Neural-network predictions for known or invented materials (not simulated directly):

When the (010) surface of La7NiPt4 [Cm] is calculated with ML-RPBE, the RPBE E$_{ad}$(OH) is -2.01 eV. We ran ML-RPBE on a (0 0 1)-oriented YCu$_{6}$Ge$_{2}$ surface [P2$_{1}$/m] and found that its ΔE_N (RPBE) is 0.30 eV. When a (1 0 0)-oriented PdAsP surface [P2$_{1}$3] is calculated with an ML model of the study of adsorption in HSE06+D4 (starting from r2SCAN's structures), the HSE06-D4 adsorption energy of OH is -0.23 eV. We ran ML-RPBE on a (1 1 2)-oriented Ge$_{5}$MnSb$_{2}$ surface [I4/mcm] and found that its ΔE_H (RPBE) is 0.01 eV. When a (1 1 0)-oriented Ca$_{5}$CuAg$_{4}$ surface [P4/mmm] is calculated with an ML model of the study of adsorption in HSE06 (starting from r2SCAN's structures), the ΔE$_{ads}$(CO) at the HSE06 level is -0.92 eV. When a (0 0 1)-oriented ZrHgCd surface [Pnma] is calculated with an ML model of the study of adsorption in HSE06 (starting from r2SCAN's structures), the ΔE$_{ads}$(OH) at the HSE06 level is 0.10 eV. We ran ML-RPBE on the (100) surface of YMnO3 [Pnma] and found that its RPBE E$_{ad}$(OH) is -0.14 eV. We ran ML-RPBE on a (11$\bar{2}$2)-oriented Ni$_{4}$SnAs$_{3}$ surface [P$\bar{6}$m2] and found that its RPBE E$_{ad}$(OH) is 0.24 eV. When the (11-20) surface of TaVCSe2 [P3m1] is calculated with ML-RPBE, the RPBE E$_{ad}$(CO) is -1.27 eV. When a (0 0 1)-oriented V$_{7}$Os surface [I4/mmm] is calculated with ML-RPBE, the ΔE_O (RPBE) is -2.48 eV. We ran ML-RPBE on a (0 0 1)-oriented Ta$_{2}$Ge$_{3}$ surface [I4/mmm] and found that its ΔE_O (RPBE) is 0.55 eV. When the (001) surface of IrGa21Ge8Se6 [Cm] is calculated with ML-BEEF-vdW, on RPBE's structures, the BEEF-vdW sulfur adsorption energy E$_{ads}$ is -0.58 eV.